Estimates for ideal, clean interfaces

crystal; method; remark; W_sep [J m⁻²]
LiAlSi (110) with a silver gallium selenide (101) overlayer; ML-predicted r²SCAN+rVV10; -; 1.03
zirconium diboride (0001) with a Zr3Te (110) overlayer; ML-predicted r²SCAN+rVV10; -; 7.56
Pm-3m ThTe(110) on Pnma BaH2(100); ML-predicted r²SCAN+rVV10; this method failed a lab check: work of separation; 1.23
SrMg2N2 (0001) with a tungsten ditelluride (001) overlayer; ML-predicted r²SCAN+rVV10; this method failed a lab check: work of separation; 0.63
iridium triantimonide (110) with a HgCdTe2 (100) [zincblende (110)] overlayer; ML-predicted r²SCAN+rVV10; -; 1
silica (100) [P41212] with a CaAg (001) overlayer; ML-predicted r²SCAN+rVV10; this method failed a lab check: work of separation; 2.63
Fm-3m PbSe(111) on P63/mmc LaSeF(0001); ML-predicted r²SCAN+rVV10; -; 1.34
P4/mmm K2PtCl4(100) on P2/c GdTaO4(010); ML-predicted r²SCAN+rVV10; -; 0.27
BeO2H2 (001) with an iridium oxide (110) overlayer; ML-predicted r²SCAN+rVV10; this method failed a lab check: work of separation; 1.28
Fm-3m Cu(110) on P63/mmc Zr2N2S(0001); ML-predicted r²SCAN+rVV10; this method failed a lab check: work of separation; 1.74
Pnma MgB4(101) on F-43m GaN(100); ML-predicted r²SCAN+rVV10; -; 4.14
R-3m Ti8C5(0001) on P6/mmm ScB2(0001); ML-predicted r²SCAN+rVV10; -; 8.41
indium arsenide (110) with a barium orthotitanate (10-1) overlayer; ML-predicted r²SCAN+rVV10; -; 1.01
Ag3Sn (100) with a NbRh3 (100) overlayer; ML-predicted r²SCAN+rVV10; -; 3.43
barium stannate (110) with a niobium disilicide (10-10) overlayer; ML-predicted r²SCAN+rVV10; this method failed a lab check: work of separation; 2.56
CuBS2 (103) with a TaNi3 (100) overlayer; ML-predicted r²SCAN+rVV10; this method failed a lab check: work of separation; 1.92
ditungsten carbide (010) with a pentamolybdenum trisilicide (101) overlayer; ML-predicted r²SCAN+rVV10; -; 5.58
P4/mcc TaTe4(110) on I4/mmm Gd2BiO2(101); ML-predicted r²SCAN+rVV10; -; 0.69
LaMg (111) with a cubic lanthanum (111) overlayer; ML-predicted r²SCAN+rVV10; -; 1.68
lanthanum copper oxyselenide (102) with a ScNi2 (111) overlayer; ML-predicted r²SCAN+rVV10; this method failed a lab check: work of separation; 1.59
silver (111) deposited on tantalum hemicarbide (01−12); ML-predicted r²SCAN+rVV10; this method has passed no lab check, and failed one on pairs that react; 2.46
CuAl (11-2) with a TbZn (110) overlayer; ML-predicted r²SCAN+rVV10; -; 2.52
Fm-3m TbN(100) on I4/mmm Na2HgO2(001); ML-predicted r²SCAN+rVV10; -; 1.55
copper aluminum diselenide (101) with a barium fluoride (110) overlayer; ML-predicted r²SCAN+rVV10; -; 0.63
Fd-3m TiW(100) [bcc (100)] on Cmce P(010); ML-predicted r²SCAN+rVV10; this method failed a lab check: work of separation; 4.06
nickel oxide (100) with a V8N (110) overlayer; ML-predicted r²SCAN+rVV10; this method failed a lab check: work of separation; 2.48
Pnma Ni3B(001) on Pna21 MgSiN2(100); ML-predicted r²SCAN+rVV10; this method failed a lab check: work of separation; 3.44
tin monosulfide (100) with a cuprous oxide (110) overlayer; ML-predicted r²SCAN+rVV10; -; 1.16
indium arsenide (110) with a Cu2ZnSiTe4 (110) overlayer; ML-predicted r²SCAN+rVV10; -; 0.67
niobium-tin (111) with a copper (111) overlayer; ML-predicted r²SCAN+rVV10; -; 3.21
Immm Nb3B4(001) on I4/mmm BaO2(110); ML-predicted r²SCAN+rVV10; this method failed a lab check: work of separation; 4.5
molybdenum diboride (10-11) with a titanium hydride (112) overlayer; ML-predicted r²SCAN+rVV10; -; 3.34